Machine-learning estimates, not calculations

| Crystal | Functional | Remark | Work of separation [J/m²] |
|---|---|---|---|
| PrMg2(110)/Cu2GeS3(010) junction | ML-predicted r²SCAN+rVV10 | this method failed a lab check: work of separation | 2.3 |